# Properties predicted by machine learning for possibly hypothetical materials (not simulated directly)

formula & method & remark & work of adhesion (W$_{ad}$) [J m⁻²] \\
\hline
bilayer Ta2Te3 & ML-r²SCAN+rVV10 & this method failed a lab check & 0.352 \\
two-layer NbRuTe$_4$ & ML-r²SCAN+rVV10 & this method failed a lab check & 0.372 \\
two-layer NbNiTe$_5$ & ML-r²SCAN+rVV10 & this method failed a lab check & 0.351 \\
two-layer YI$_3$ & ML-r²SCAN+rVV10 & this method failed a lab check & 0.171 \\
two-layer Ni$_3$S$_4$ & ML-r²SCAN+rVV10 & this method failed a lab check & 0.483 \\
two-layer TmF(OH)$_2$ & ML-r²SCAN+rVV10 & this method failed a lab check & 0.812 \\
bilayer GeTe & ML-r²SCAN+rVV10 & this method failed a lab check & 0.343 \\
bilayer BiBr3 & ML-r²SCAN+rVV10 & this method failed a lab check & 0.179 \\
two-layer Ta$_2$Se$_3$ & ML-r²SCAN+rVV10 & this method failed a lab check & 0.356 \\
two-layer VCuP$_2$S$_6$ & ML-r²SCAN+rVV10 & this method failed a lab check & 0.262 \\
two-layer VGeTe$_3$ & ML-r²SCAN+rVV10 & this method failed a lab check & 0.299 \\
two-layer Ta$_3$SiTe$_6$ & ML-r²SCAN+rVV10 & this method failed a lab check & 0.362 \\
two-layer TaPSe$_4$ & ML-r²SCAN+rVV10 & this method failed a lab check & 0.294 \\
two-layer NiS & ML-r²SCAN+rVV10 & this method failed a lab check & 0.454 \\
bilayer AgAlP2Se6 & ML-r²SCAN+rVV10 & this method failed a lab check & 0.257 \\
two-layer LuBr$_2$ & ML-r²SCAN+rVV10 & this method failed a lab check & 0.204 \\
bilayer TiGeTe & ML-r²SCAN+rVV10 & this method failed a lab check & 0.462 \\
two-layer Mg$_2$CuO$_2$I$_2$ & ML-r²SCAN+rVV10 & this method failed a lab check & 0.253 \\
two-layer KF(H$_2$O)$_2$ & ML-r²SCAN+rVV10 & this method failed a lab check & 0.563 \\
bilayer HfBr2 & ML-r²SCAN+rVV10 & this method failed a lab check & 0.255 \\
two-layer NbTe$_4$I & ML-r²SCAN+rVV10 & this method failed a lab check & 0.284 \\
two-layer NbFeTe$_3$ & ML-r²SCAN+rVV10 & this method failed a lab check & 0.336 \\
bilayer SrHI & ML-r²SCAN+rVV10 & this method failed a lab check & 0.251 \\
two-layer InSe & ML-r²SCAN+rVV10 & this method failed a lab check & 0.240 \\